Estimates for ideal, clean interfaces

With ML-estimated r2SCAN+rVV10, we obtain for the cubic CuI (100)/BaSnO3 (100) interface a work of separation of 0.78 J/m².
Calculations on Pd (111) in contact with AlPO4 (10−12) (berlinite structure) with ML-estimated r2SCAN+rVV10 (remark: this method failed a lab check: a work of adhesion's change between two substrates) yield a work of separation of 0.65 J/m².
With ML-estimated r2SCAN+rVV10, we obtain for the Ga (111)/AlSb (110) interface (remark: this method failed a lab check: work of separation) a work of separation of 1.06 J/m².
Calculations on Re (0001) in contact with Ti-terminated Ti2SnC (0001) (211 MAX structure) with ML-estimated r2SCAN+rVV10 (remark: this method has passed no lab check, and failed one on pairs that react) yield a work of separation of 5.24 J/m².
With ML-estimated r2SCAN+rVV10, we obtain for the CuAl2 (110)/Ba2CaWO6 (001) interface (remark: this method failed a lab check: work of separation) a work of separation of 1.59 J/m².
Calculations on the NiSi (111)/NbAs (001) interface with ML-estimated r2SCAN+rVV10 yield a work of separation of 4.3 J/m².
Calculations on P6/mmm YSi2(11-20) on Cmc21 WP2(010) with ML-estimated r2SCAN+rVV10 yield a work of separation of 1.13 J/m².
With ML-estimated r2SCAN+rVV10, we obtain for the hexagonal La (0001)/PtSn2 (111) interface a work of separation of 2.27 J/m².